Estimates for ideal, clean interfaces

| compound | theory | remark | work of separation [J/m²] |
|---|---|---|---|
| cubic VN (100)/orthorhombic AuSn$_{4}$ (010) interface | ML-estimated r²SCAN+rVV10 | - | 0.78 |
| I4/mmm Th2N2Te(103) on R-3m SmSI(0001) | ML-estimated r²SCAN+rVV10 | - | 0.43 |
| rhombohedral LaCuO$_{3}$ (01-12)/orthorhombic K$_{2}$Se$_{3}$ (010) interface | ML-estimated r²SCAN+rVV10 | this method failed a lab check: work of separation | 1.08 |
| cubic TaIr$_{3}$ (110)/c-BN (110) interface | ML-estimated r²SCAN+rVV10 | this method failed a lab check: work of separation | 2.23 |
| tetragonal TaMoN (001)/tetragonal TaTe$_{4}$ (100) interface | ML-estimated r²SCAN+rVV10 | - | 1.01 |
| tetragonal TiGa$_{3}$ (112)/orthorhombic SrCaSi (001) interface | ML-estimated r²SCAN+rVV10 | this method failed a lab check: work of separation | 1.54 |
| F-43m YPtSb(100) on I4/mmm OsAl2(101) | ML-estimated r²SCAN+rVV10 | - | 2.79 |
| cubic Cu$_{3}$Au (110)/cubic TmMg (110) interface | ML-estimated r²SCAN+rVV10 | - | 3.35 |
| cubic VH$_{2}$ (111)/cubic SnF$_{3}$ (111) interface | ML-estimated r²SCAN+rVV10 | this method failed a lab check: work of separation | 1.08 |
| Fm-3m LaSb(100) on Fm-3m Al(100) | ML-estimated r²SCAN+rVV10 | - | 1.12 |
| 4H SiC (0001)B/hexagonal WS$_{2}$ (0001) interface | ML-estimated r²SCAN+rVV10 | - | 0.57 |
| ζ-Fe2N-structured V$_{2}$C (110)/Ni (001) interface | ML-estimated r²SCAN+rVV10 | this method has passed no lab check, and failed one on pairs that react | 4.58 |
| cubic InP (110)/orthorhombic Y$_{3}$TaO$_{7}$ (100) interface | ML-estimated r²SCAN+rVV10 | - | 0.93 |
| Pm-3m ScPt(110) on Fm-3m Rh(111) | ML-estimated r²SCAN+rVV10 | - | 4.27 |
| NiAl(110) on ZrSi2(001) (C49 structure) | ML-estimated r²SCAN+rVV10 | this method has passed no lab check, and failed one on pairs that react | 2.71 |
| L12 NbIr$_{3}$ (110)/TaN (10-11) (P-6m2) interface | ML-estimated r²SCAN+rVV10 | - | 5.54 |
| monoclinic Ni$_{3}$Sn$_{4}$ (001)/cubic GeTe (110) interface | ML-estimated r²SCAN+rVV10 | this method failed a lab check: work of separation | 1.18 |
| Pm-3m ScPt3(100) on P63/mmc Ti2GaC(0001) | ML-estimated r²SCAN+rVV10 | - | 5.6 |
| orthorhombic V$_{3}$B$_{4}$ (001)/orthorhombic Ag$_{2}$GeS$_{3}$ (100) interface | ML-estimated r²SCAN+rVV10 | this method failed a lab check: work of separation | 2.29 |
| orthorhombic Nb$_{2}$B$_{3}$ (111)/trigonal Ni$_{2}$In$_{3}$ (0001) interface | ML-estimated r²SCAN+rVV10 | - | 2.3 |
| tetragonal FePt (001)/monoclinic HfSe$_{3}$ (001) interface | ML-estimated r²SCAN+rVV10 | this method failed a lab check: work of separation | 2.28 |
| Cc Cu2SiSe3(010) on Pnma LaGaO3(100) | ML-estimated r²SCAN+rVV10 | - | 1.5 |
| tetragonal Mo$_{3}$B$_{2}$ (110)/orthorhombic IrSi (101) interface | ML-estimated r²SCAN+rVV10 | - | 4.82 |
| Pm-3m SrMg(110) on P42/mnm MnO2(110) | ML-estimated r²SCAN+rVV10 | this method failed a lab check: work of separation | 3.11 |
| δ-MoN-structured MoN (0001)/Li (110) interface | ML-estimated r²SCAN+rVV10 | this method has passed no lab check, and failed one on pairs that react | 3.32 |
| hexagonal Mg (10-11)/trigonal TiSe$_{2}$ (0001) interface | ML-estimated r²SCAN+rVV10 | - | 1.22 |
| rhombohedral LiPb (01-12)/half-Heusler LiZnP (110) interface | ML-estimated r²SCAN+rVV10 | this method failed a lab check: work of separation | 0.68 |
| P4/mmm MnPt(101) on Pa-3 MgSe2(100) | ML-estimated r²SCAN+rVV10 | this method failed a lab check: work of separation | 1.49 |
| cubic Ir (111)/TiSi$_{2}$ (010) (Fddd) interface | ML-estimated r²SCAN+rVV10 | - | 5.19 |
| cubic YIr$_{2}$ (100)/olivine-type Ca$_{2}$GeO$_{4}$ (100) interface | ML-estimated r²SCAN+rVV10 | this method failed a lab check: work of separation | 1.52 |
| CsCl-type HoMg(100) on cubic K2PtCl6(110) | ML-estimated r²SCAN+rVV10 | this method failed a lab check: work of separation | 3.07 |
| tetragonal Nb$_{4}$O$_{5}$ (201)/tetragonal Bi$_{2}$O$_{2}$Te (101) interface | ML-estimated r²SCAN+rVV10 | this method failed a lab check: work of separation | 1.18 |